Machine-learning estimates for known or invented materials.

| Compound | Space group | System | Method | γ_surf [J/m^2] |
|---|---|---|---|---|
| Na2TeI6 | P21/c | (10-2) surface | ML-r2SCAN+rVV10 | 0.17 |
| hexagonal CrGe2 | P6_222, no. 180 | (11-21) surface plane | ML-r2SCAN | 0.90 |
| NaAlH4 | I41/a | (100) surface | ML-r2SCAN | 0.22 |
| orthorhombic K2CuPSe4 | Pmn2_1, no. 31 | (110) surface plane | ML-r2SCAN | 0.17 |
| cubic Fe3Zn | Pm-3m, no. 221 | (210) surface plane | ML-r2SCAN+rVV10 | 2.47 |
| rhombohedral Pd3Al | R3, no. 146 | (11-23) surface plane | ML-r2SCAN | 1.61 |
| monoclinic CsPrTaTlS5 | P2_1/c, no. 14 | (001) surface plane | ML-r2SCAN | 0.13 |
| orthorhombic La3Y13 | Amm2, no. 38 | (010) surface plane | ML-r2SCAN+rVV10 | 1.09 |
| hexagonal CeTe4Si | P6/mmm, no. 191 | (11-21) surface plane | ML-PBEsol | 0.25 |
| monoclinic CoTi5O10 | P2_1/m, no. 11 | (001) surface plane | ML-r2SCAN | 0.89 |
| tetragonal NaNbO3 | I4/m, no. 87 | (310) surface plane | ML-r2SCAN | 0.51 |
| monoclinic InSi6 | P2_1, no. 4 | (20-1) surface plane | ML-PBEsol | 1.04 |